Rough figures, taken from calculations and perturbed at random.

In the approximate r²SCAN with HSE06 band edges description of Rh on AlGaN2(0001) (remark: this method failed its lab check), the Schottky barrier height for electrons is about 2.84 eV.
Approximate r²SCAN+rVV10 with HSE06 band edges Schottky barrier height for electrons for Cmcm Pd3S(110) on P63/mmc K3Bi(10-10) (remark: this method failed a lab check: a barrier's change between two metals on one substrate): about 0.15 eV.
Q: What is the approximate r²SCAN with HSE06 band edges Schottky barrier height for electrons for PdH on AlGaAs2(001) (remark: this method failed its lab check)? A: about 1.11 eV.
With exchange and correlation described by approximate r²SCAN+rVV10 with HSE06 band edges, the Schottky barrier height for electrons for fcc Ni(100) on top of orthorhombic Bi<sub>2</sub>SiO<sub>5</sub>(100) (remark: this method failed a lab check: a barrier's change between two metals on one substrate) is about 1.47 eV.
The approximate r²SCAN+rVV10 with HSE06 band edges functional places the Schottky barrier height for electrons for Sn(100) on YTaO<sub>4</sub>(010) at about 1.1 eV.
In the approximate r²SCAN with hybrid band edges description of amorphous Ti0.8La0.2O1.9 on GaN (remark: a learned potential made the glass; this method failed a lab check: barrier for electrons), the conduction band offset (Ti<sub>0.8</sub>La<sub>0.2</sub>O<sub>1.9</sub> relative to GaN) is about 1.4 eV.
When trigonal Sb<sub>2</sub>Te(0001) on top of cubic RbCaF<sub>3</sub>(100) (remark: this method failed a lab check: a barrier's change between two metals on one substrate) is treated with approximate r²SCAN+rVV10 with HSE06 band edges, the Schottky barrier height for electrons is 5.04 eV.
The table lists the approximate r²SCAN+rVV10 with HSE06 band edges Schottky barrier height for electrons for orthorhombic Ni<sub>3</sub>B(011) on top of cubic LiCl(100) (remark: this method failed a lab check: a barrier's change between two metals on one substrate) as 3.88 eV.
Modelling a LaSe/AlN(0001) Schottky contact (remark: this method failed its lab check) with approximate r²SCAN with HSE06 band edges, one finds that the Schottky barrier height for electrons is about 0.86 eV.
The short answer is that the approximate r²SCAN+rVV10 with HSE06 band edges Schottky barrier height for electrons for cubic RuAl(111) on top of orthorhombic FeP<sub>2</sub>(010) (remark: this method failed a lab check: a barrier's change between two metals on one substrate) is about 0.10 eV.
The value we adopt for the approximate r²SCAN with HSE06 band edges Schottky barrier height for electrons of Nb2Se on Ge(111) (remark: this method failed its lab check) is 0.7 eV.
The Schottky barrier height for electrons that approximate r²SCAN+rVV10 with HSE06 band edges assigns to Pb(001) on HfGeO<sub>4</sub>(112) is 2.67 eV.
We consider a Rh<sub>2</sub>P/6H-SiC(0001) Schottky contact (remark: this method failed its lab check), for which the approximate r²SCAN with HSE06 band edges Schottky barrier height for electrons is 0.6 eV.
In the approximate r²SCAN with HSE06 band edges description of a W<sub>2</sub>B/GaAs(110) Schottky contact (remark: this method failed its lab check), the Schottky barrier height for electrons is about 0.12 eV.
Our approximate r²SCAN with HSE06 band edges estimate of the Schottky barrier height for electrons for a LaIr<sub>2</sub>/GaN(10-10) Schottky contact (remark: this method failed its lab check) is 1.45 eV.
The table lists the approximate r²SCAN with HSE06 band edges Schottky barrier height for electrons for a RhSi/SiGe(001) Schottky contact as about 0.7 eV.
In this work, the Schottky barrier height for electrons for a NbZn<sub>3</sub>/AlAs(001) Schottky contact (remark: this method failed its lab check) at the approximate r²SCAN with HSE06 band edges level is about 1.20 eV.
